At the ML-HSE06 with spin–orbit coupling level, In0.125Al0.875As0.6875Sb0.3125/In0.375Al0.25Ga0.375As0.5625P0.4375 on a (110) GaAs substrate (remark: this method failed a lab check) shows an electron barrier from the first layer into the second of 0.24 eV. At the ML-HSE06 with spin–orbit coupling level, Ge/InGaP (In fraction 0.125) on a (001) Al0.1875Ga0.8125As substrate (remark: this method failed a lab check) shows an electron barrier from the first layer into the second of 0.12 eV. According to ML-HSE06 with spin–orbit coupling, Al0.25Ga0.75As0.0625Sb0.9375/GaSb on a (001) InP substrate (remark: this method failed a lab check) has an electron barrier from the first layer into the second of -0.05 eV. According to ML-HSE06 with spin–orbit coupling, GaP/CdMgSe (Cd fraction 0.0625) on a (110) GaP substrate (remark: this method failed a lab check) has an electron barrier from the first layer into the second of -0.35 eV. At the ML-HSE06 with spin–orbit coupling level, In0.75Al0.25As0.3125P0.125Sb0.5625/Hg0.3125Mg0.6875Se0.25Te0.75 on CdTe(110) (remark: this method failed a lab check) shows an electron barrier from the first layer into the second of 0.54 eV. According to ML-HSE06 with spin–orbit coupling, ZnMgTe (Zn fraction 0.875)/GaPSb (Sb fraction 0.875) on a (110) InP substrate (remark: this method failed a lab check) has an electron barrier from the first layer into the second of -0.51 eV. According to ML-HSE06 with spin–orbit coupling, GaSb/GaP on InAs0.0625P0.9375(001) (remark: this method failed a lab check) has an electron barrier from the first layer into the second of -0.53 eV. According to ML-HSE06 with spin–orbit coupling, InP/In0.125Ga0.875As0.625P0.375 on a (001) GaAs substrate (remark: this method failed a lab check) has an electron barrier from the first layer into the second of 0.21 eV. At the ML-HSE06 with spin–orbit coupling level, InGaAs (In fraction 0.625)/Al0.375Ga0.625As0.625Sb0.375 on a (001) GaAs substrate (remark: this method failed a lab check) shows an electron barrier from the first layer into the second of 0.83 eV. At the ML-HSE06 with spin–orbit coupling level, AlAs/CdSeTe (Te fraction 0.25) on a (001) Al0.5625Ga0.4375Sb substrate (remark: this method failed a lab check) shows an electron barrier from the first layer into the second of -0.52 eV. According to ML-HSE06 with spin–orbit coupling, InAlSb (In fraction 0.3125)/InAlSb (In fraction 0.125) on a (001) GaSb substrate (remark: this method failed a lab check) has an electron barrier from the first layer into the second of -0.01 eV. According to ML-HSE06 with spin–orbit coupling, GaAs0.375Sb0.625/GaSb on GaSb(001) (remark: this method failed a lab check) has an electron barrier from the first layer into the second of 0.39 eV. At the ML-HSE06 with spin–orbit coupling level, In0.125Ga0.875As0.625Sb0.375/In0.125Al0.875As0.6875Sb0.3125 on a (001) GaSb substrate (remark: this method failed a lab check) shows an electron barrier from the first layer into the second of 0.72 eV. According to ML-HSE06 with spin–orbit coupling, In0.8125Ga0.1875As0.375P0.625/In0.4375Ga0.5625As0.75Sb0.25 on InP(001) (remark: this method failed a lab check) has an electron barrier from the first layer into the second of -0.07 eV. According to ML-HSE06 with spin–orbit coupling, Al0.125Ga0.875As0.5625Sb0.4375/Al0.875Ga0.125As on InP(001) (remark: this method failed a lab check) has an electron barrier from the first layer into the second of 0.09 eV. At the ML-HSE06 with spin–orbit coupling level, In0.5Al0.125Ga0.375As/GaSb on a (110) GaAs substrate (remark: this method failed a lab check) shows an electron barrier from the first layer into the second of 0.21 eV.